Q: What does ML-DFT-HSE06 give for MnZn3S4 (Pmn2_1, orthorhombic)?
A: The predicted minimum vertical gap between the valence and conduction bands is 3.51 eV.

Q: What does ML-r²SCAN+rVV10 with HSE06 band edges give for P4/nmm ZrSiSe(001) on F-43m InAs(110) (remark: this method failed a lab check)?
A: The p-SBH is 0.39 eV.

Task: estimate the ML-DFT-r2SCAN result for AlPd5Sb (P4/mmm, tetragonal).
Answer: interband part of Im ε(ω) at a photon energy of 0.5 eV 24.4

Q: What does ML-r²SCAN+rVV10 shifted to the HSE06 gap give for TeI3N6Cl2O6 (P4/nmm, tetragonal)?
A: The Abbe's number is 7.9.

Q: What does ML-DFT-r2SCAN give for HfCoNi (P-4m2)?
A: The first (lowest) plasmon energy is 15.7 eV.

Q: What does ML-DFT-r2SCAN give for NiPSe (Pmn2_1, orthorhombic)?
A: The resistivity × MFP along the best axis is 11.1 ×10⁻¹⁶ Ω m².

Q: What does ML-DFT-r2SCAN give for Al15Mg2Y (P-62m, hexagonal)?
A: The average volume per atom is 17.4 A^3/atom.

Q: What does ML-DFT-r2SCAN give for Sn2AgLiAs6Se14 (C2/m, monoclinic) (T/K = 300)?
A: The heat-carrier mean free path (median) is 9.7 nm.

Task: estimate the ML-r²SCAN+rVV10 shifted to the HSE06 gap result for HfAg2Ba2Te5 (Pca2_1, orthorhombic).
Answer: refractive index n (λ → ∞) 2.98

Task: estimate the ML-r²SCAN+rVV10 result for Ag3Tb2Ra4KTe8Se (P-1, triclinic).
Answer: spacing of the two lowest CBs 0.26 eV

Task: estimate the ML-r²SCAN+rVV10 result for KBa12Sb8PO5 (P4/mnc).
Answer: stiffness matrix element C11 68 GPa

Task: estimate the ML-DFT-r2SCAN result for Co25Hf11Ge12 (P4/mmm, tetragonal).
Answer: largest site-resolved magnetic moment 1.44 Bohr magnetons

Task: estimate the ML-DFT-r2SCAN result for GaSiCN (P3m1, trigonal).
Answer: highest transverse thin-film piezoelectric coefficient e_31,f 0.49 C m⁻²

Q: What does ML-DFT-r2SCAN give for Nb2YSn (Fm-3m)?
A: The interband part of Im ε(ω) at a photon energy of 1 eV is 34.7.

Task: estimate the ML-DFT-r2SCAN result for Ag3Ga4Zn4Al3 (P3m1, trigonal).
Answer: E_coh with spin-orbit coupling 2.55 eV per atom

Task: estimate the ML-DFT-r2SCAN result for PdV4Hf (F-43m, cubic).
Answer: interband part of Im ε(ω) at a photon energy of 0.75 eV 64